crystal & symmetry & theory & energy separation to the next conduction band [eV] \\
\hline
K$_{2}$CAsPO$_{7}$ & P2$_{1}$/m & ML-DFT-r2SCAN & 0.01 \\
BaZn$_{2}$N$_{2}$ & P$\bar{3}$m1 & ML-DFT-r2SCAN & 2.10 \\
C8H14F3AsS & Cm & ML-r2SCAN+rVV10 & 0.15 \\
CsKHfSe$_{3}$ & Cmcm & ML-r2SCAN+rVV10 & 0.67 \\
Sr$_{2}$InP$_{3}$Se$_{8}$S$_{2}$ & P2$_{1}$/m & ML-r2SCAN+rVV10 & 0.05 \\
ordered Rb$_{0.25}$K$_{0.5}$Li$_{0.25}$Cl & Cmcm & ML-r2SCAN+rVV10 & 0.83 \\
BaTaIrPbSe$_{6}$ & Cm & ML-r2SCAN+rVV10 & 0.31 \\
InGaSeS$_{2}$ & Cmc2$_{1}$ & ML-r2SCAN+rVV10 & 0.47 \\
potassium gallium sulfate & C2/m & ML-DFT-r2SCAN & 1.90 \\
Ba3DyAlO6 & R-3c & ML-DFT-r2SCAN & 0.08 \\
K$_{2}$TiTeSe$_{6}$ & R3 & ML-DFT-r2SCAN & 0.21 \\
monoclinic CeK$_2$Se$_3$ & C2/m, #12 & ML-r2SCAN+rVV10 & 0.02 \\
Be$_{2}$NiCl$_{6}$ & Immm & ML-DFT-r2SCAN & 0.08 \\
Ba5O4(OH)2 & P-3m1 & ML-r2SCAN+rVV10 & 0.39 \\
Fr$_{3}$CsSc$_{2}$F$_{10}$ & R3c & ML-DFT-r2SCAN & 0.28 \\
C$_{18}$H$_{12}$N$_{4}$O$_{4}$ & P$\bar{1}$ & ML-r2SCAN+rVV10 & 0.08 \\